README: all listed values are machine-learned estimates of what the stated method would give and should not be cited as calculations or measurements. Some random noise has been added.

The ML-estimated r2SCAN prediction for the interface segregation energy (lowest-energy interface site minus semiconductor bulk site) of the ScAl3/Si(110) interface with the F interstitial (remark: an idealized interface) is -2.10 eV.
If you need the segregation energy for one P atom in place of a host Ge atom at the Ru (hcp)/Ge(001) interface (remark: an idealized interface), ML-estimated r2SCAN gives -2.01 eV.
Checked the ML-estimated r2SCAN best-site segregation energy (interface minus semiconductor interior) for the TiB/Si(001) interface with substitutional B on the Si site (remark: an idealized interface) and got about -1.02 eV.
For one Cl atom in an interstitial position at the amorphous Ga2O3/Si3Ge(001) interface (remark: an idealized interface; a learned potential made the glass), we find the ML-estimated r2SCAN segregation energy (dopant energy at the best interface site minus that inside the semiconductor) to be -2.28 eV.
For the Zr_i defect at the interface of Ge(001) with an overlayer of CoSi (remark: an idealized interface), the segregation energy (energy change on moving the dopant from inside the semiconductor to its most stable interface site) at the ML-estimated r2SCAN level of theory is -3.31 eV.
Using ML-estimated r2SCAN, we find that the bulk-to-interface transfer energy (dopant energy at the best interface site minus that in the semiconductor) for an extra C atom between lattice sites at the interface of Si(110) with an overlayer of GdSi (remark: an idealized interface) is -3.1 eV.
With exchange and correlation described by ML-estimated r2SCAN, the segregation energy (final minus initial energy as the dopant leaves the semiconductor interior for the best interface site) for Be on the Si sublattice at the junction of CuAl and Si(111) (remark: an idealized interface) is -1.4 eV.
For the S interstitial at the EuSi2/SiGe(001) interface (remark: an idealized interface), the interfacial segregation energy (energy at the preferred interface site, taking the semiconductor interior as zero) at the ML-estimated r2SCAN level of theory is -5.1 eV.
System: the Sc_i defect at the Si(001) face beneath a layer of PdGa (relaxed from COD 8103055) (remark: an idealized interface); functional: ML-estimated r2SCAN; dopant segregation energy (positive if the dopant prefers the semiconductor interior to every interface site): -2.7 eV.
Entry for an interstitial H atom at the TaV2/Si(110) interface (remark: an idealized interface): ML-estimated r2SCAN bulk-to-interface transfer energy (dopant energy at the best interface site minus that in the semiconductor) = about -1.4 eV.
Our ML-estimated r2SCAN estimate of the minimum segregation energy (interface minus semiconductor interior, at the most favourable site) for N occupying one Si site at the interface of IrO2 on SiGe(001) (remark: an idealized interface) is about -1.68 eV.
ML-estimated r2SCAN dopant segregation energy (positive if the dopant prefers the semiconductor interior to every interface site) for an extra O atom between lattice sites where Zr5Ge3 meets Ge(111) (remark: an idealized interface): -1.7 eV.
At the ML-estimated r2SCAN level, the segregation energy (minimum dopant energy over interface sites minus its energy within the semiconductor) for the Cu interstitial in the interfacial region of TaV2/Si(110) (remark: an idealized interface) is about -2.8 eV.
